Estimated by a model fitted to DFT

Task: estimate the ML-r2SCAN+rVV10 result for the cubic SrPd2(100)/tetragonal Zr5Te4(110) interface.
Answer: work of separation 1.6 J/m²

Task: estimate the ML-r2SCAN+rVV10 result for F-43m CdTe(111)B on P-3m1 CaMg2Sb2(0001).
Answer: work of separation 0.84 J/m²

Task: estimate the ML-r2SCAN+rVV10 result for C2/m CuAl(11-2) on P-62m SrAs(10-10) (remark: this method failed a lab check: work of separation).
Answer: work of separation 1.79 J/m²

Q: What does ML-r2SCAN+rVV10 give for the hexagonal Nb5N6(10-10)/tetragonal CuAu(001) interface?
A: The work of separation is 3.13 J/m².

Q: What does ML-r2SCAN+rVV10 give for the wurtzite-derived Mg2PN3(100)/cubic GaAs(100) interface?
A: The work of separation is 0.9 J/m².

Q: What does ML-r2SCAN+rVV10 give for the rhombohedral NaTmS2(10-14)/tetragonal CuGaS2(110) interface?
A: The work of separation is 0.69 J/m².

Task: estimate the ML-r2SCAN+rVV10 result for the fcc Cu(111)/tetragonal Ba2SnO4(001) interface (remark: this method failed a lab check: work of separation).
Answer: work of separation 0.67 J/m²

Task: estimate the ML-r2SCAN+rVV10 result for I-42d SiO2(001) on R-3m BaGeF6(01-12).
Answer: work of separation 1.94 J/m²

Task: estimate the ML-r2SCAN+rVV10 result for the cubic V3Ge(110)/orthorhombic CoB(210) interface.
Answer: work of separation 5.18 J/m²

Q: What does ML-r2SCAN+rVV10 give for the orthorhombic IrGe(001)/hexagonal AuSn(10-10) interface?
A: The work of separation is 2.22 J/m².

Task: estimate the ML-r2SCAN+rVV10 result for Fm-3m TiN(100) on R3m Sb2TeSe2(0001) (remark: this method failed a lab check: work of separation).
Answer: work of separation 0.58 J/m²

Task: estimate the ML-r2SCAN+rVV10 result for the cubic ZrMo2(100)/orthorhombic PtGe(001) interface.
Answer: work of separation 3.95 J/m²

Q: What does ML-r2SCAN+rVV10 give for the cubic LaPt2(100)/monoclinic ZnAs2(100) interface (remark: this method failed a lab check: work of separation)?
A: The work of separation is 1.93 J/m².

Task: estimate the ML-r2SCAN+rVV10 result for the Pt(111)/ζ-Fe2N-type W2C(111) interface (remark: this method has passed no lab check, and failed one on pairs that react).
Answer: work of separation 4.32 J/m²

Task: estimate the ML-r2SCAN+rVV10 result for the rhombohedral ZnGeO3(0001)/corundum-type Mg4Nb2O9(0001) interface.
Answer: work of separation 2.01 J/m²

Q: What does ML-r2SCAN+rVV10 give for P63/mmc Hf(10-10) on R-3m PtTe(0001)?
A: The work of separation is 2.26 J/m².